* melt-quenched amorphous GeAsTeSe (atomic ratio Ge:As:Te:Se = 12:6:76:6): an ML model of a learned potential mass per unit volume 5.4 g cm⁻³
* melt-quenched amorphous La–Si–Ta–O–N (20.9 at.% La, 13.7 at.% Si, 3.4 at.% Ta, 51.5 at.% O and 10.5 at.% N): an ML model of a learned potential mass per unit volume 5.4 g cm⁻³
* melt-quenched amorphous GeAsTeS (atomic ratio Ge:As:Te:S = 26:45:5:24): an ML model of a learned potential mass per unit volume 4.2 g cm⁻³
* melt-quenched amorphous GeSbSeS (atomic ratio Ge:Sb:Se:S = 15:7:24:54): an ML model of a learned potential mass per unit volume 3.1 g cm⁻³
* melt-quenched amorphous GeAsSbSe (atomic ratio Ge:As:Sb:Se = 12:10:22:56): an ML model of a learned potential mass per unit volume 4.7 g cm⁻³
* amorphous Si60Al32Ti8 oxynitride with 23% N: an ML model of a learned potential mass per unit volume 2.7 g cm⁻³
* melt-quenched amorphous Si–Y–Al–Sr–O (28.7 at.% Si, 2.1 at.% Y, 2.4 at.% Al, 1.4 at.% Sr and 65.5 at.% O): an ML model of a learned potential mass per unit volume 2.5 g cm⁻³
* melt-quenched amorphous Si–Mg–O (21.9 at.% Si, 17.2 at.% Mg and 60.9 at.% O): an ML model of a learned potential mass per unit volume 2.5 g cm⁻³
* melt-quenched amorphous GaGeSbSe (atomic ratio Ga:Ge:Sb:Se = 12:11:16:61): an ML model of a learned potential mass per unit volume 4.8 g cm⁻³
* amorphous Ge40Sb14As10Se36: an ML model of a learned potential mass per unit volume 4.9 g cm⁻³
* amorphous Al56Y28Si16 oxynitride with 20% N: an ML model of a learned potential mass per unit volume 3.7 g cm⁻³
* melt-quenched amorphous SiTeS (atomic ratio Si:Te:S = 16:21:63): an ML model of a learned potential mass per unit volume 2.8 g cm⁻³
* amorphous Sb71La26Ta3 oxide: an ML model of a learned potential mass per unit volume 5.0 g cm⁻³
* melt-quenched amorphous TaGeAsTeSe (atomic ratio Ta:Ge:As:Te:Se = 18:18:24:33:7): an ML model of a learned potential mass per unit volume 5.4 g cm⁻³
* amorphous Ge22Se78: an ML model of a learned potential mass per unit volume 3.9 g cm⁻³
* melt-quenched amorphous Sc–Si–Ti–O (14.3 at.% Sc, 13.2 at.% Si, 8.2 at.% Ti and 64.3 at.% O): an ML model of a learned potential mass per unit volume 3.2 g cm⁻³
* melt-quenched amorphous GaAsTeSe (atomic ratio Ga:As:Te:Se = 36:20:30:14): an ML model of a learned potential mass per unit volume 4.9 g cm⁻³
* melt-quenched amorphous Y–Si–La–O (14.6 at.% Y, 12.4 at.% Si, 10.5 at.% La and 62.5 at.% O): an ML model of a learned potential mass per unit volume 4.8 g cm⁻³
* melt-quenched amorphous Si–Al–Ti–O (28.8 at.% Si, 3.4 at.% Al, 1.7 at.% Ti and 66.1 at.% O): an ML model of a learned potential mass per unit volume 2.2 g cm⁻³
* melt-quenched amorphous Si–Al–Ta–O–N (18.2 at.% Si, 17.8 at.% Al, 3.6 at.% Ta, 37.5 at.% O and 23 at.% N): an ML model of a learned potential mass per unit volume 3.5 g cm⁻³
* melt-quenched amorphous Si–Y–Mg–O (17.7 at.% Si, 16.6 at.% Y, 2.6 at.% Mg and 63 at.% O): an ML model of a learned potential mass per unit volume 3.8 g cm⁻³
* melt-quenched amorphous La–Si–Ta–O (13.3 at.% La, 12.3 at.% Si, 8.5 at.% Ta and 65.9 at.% O): an ML model of a learned potential mass per unit volume 5.5 g cm⁻³
* amorphous Si55Mg45 oxynitride with 27% N: an ML model of a learned potential mass per unit volume 2.7 g cm⁻³
* melt-quenched amorphous Mg–Si–Al–O (20.5 at.% Mg, 15.6 at.% Si, 4.9 at.% Al and 59 at.% O): an ML model of a learned potential mass per unit volume 2.7 g cm⁻³